Crystal  Space group  System  Theory  Remark  (0/-) thermodynamic transition level above the valence band edge [eV]
monoclinic ordered CuIn0.5Al0.5SeS  C2  selenium vacancy  ML-HSE06  further charges may be stable  1.6
tetragonal silver iron selenide (AgFeSe2)  I-42d  antisite selenium on the iron sublattice  ML-HSE06  further charges may be stable  0.9
monoclinic thallium bismuth plutonium selenide (Tl2BiPuSe4)  P2/m  thallium vacancy  ML-HSE06  further charges may be stable  0.0
tetragonal radium silver sulfide (RaAg2S2)  I4_1/amd  radium vacancy  ML-HSE06  further charges may be stable  0.3
tetragonal magnesium silicon phosphide  I-42d  antimony substitutional on silicon  ML-HSE06  further charges may be stable  2.0
orthorhombic copper niobium sulfide (CuNbS3)  Pnma  phosphorus substitutional on sulfur  ML-r2SCAN with HSE06 band edges  further charges may be stable  0.2
Ba3SiO  Ia-3  Si on O's site  ML-DD-RSH-CAM  further charges may be stable  0.3
MgGeO3  C2/c  F on O's site  ML-r2SCAN with HSE06 band edges  further charges may be stable  3.9
triclinic F6Ge2Mg  P-1  fluorine vacancy  ML-r2SCAN+rVV10 with HSE06 band edges  further charges may be stable  3.7
triclinic BaGe3O9Sr2  P-1  aluminum substitutional on germanium  ML-HSE06  further charges may be stable  1.2
YOCl  P4/nmm  O on Cl's site  ML-r2SCAN with HSE06 band edges  further charges may be stable  2.3
tetragonal copper zinc aluminum sulfide (CuZn2AlS4)  I-42m  rhodium substitutional on zinc  ML-r2SCAN with HSE06 band edges  further charges may be stable  1.9